Output of a DFT surrogate for possibly hypothetical materials:

ML-r2SCAN predicts that a tetragonal ZnGa2Se2S2(113) slab (P-42m, #111) has a valence band maximum below the vacuum level of 6.21 eV.